# Estimates from a network trained on simulations for known or invented materials

We ran an ML model of a learned potential on amorphous Se61Ti39 oxide and found that its density is 3.87 g/cm³. We ran ML-r2SCAN+rVV10 with HSE06 band edges on the rhombohedral Ge4As2Te7(0001)/orthorhombic Ba2In2O5(100) interface and found that its valence offset (film less substrate) is 1.20 eV.